Properties predicted by machine learning (not first-principles results):

With ML-r²SCAN with HSE06 band edges, we obtain for a S_Mg center in monoclinic ordered MgTe0.5S0.5 [Cm] (remark: further charges may be stable) a transition level ε(0/-1) measured down from the CBM of 1.6 eV.
Calculations on an Al_Sn center in orthorhombic BaSnS3 [Pnma] with ML-r²SCAN+rVV10 with HSE06 band edges (remark: further charges may be stable) yield a transition level ε(0/-1) measured down from the CBM of 1.2 eV.
With ML-r²SCAN with HSE06 band edges, we obtain for a Va_Be center in orthorhombic Be2InSiSe4 [Pmn2_1] (remark: further charges may be stable) a transition level ε(0/-1) measured down from the CBM of 1.7 eV.
With ML-r²SCAN with HSE06 band edges, we obtain for an O_As center in orthorhombic BeSiAsP [I2_12_12_1] (remark: further charges may be stable) a transition level ε(0/-1) measured down from the CBM of 0.3 eV.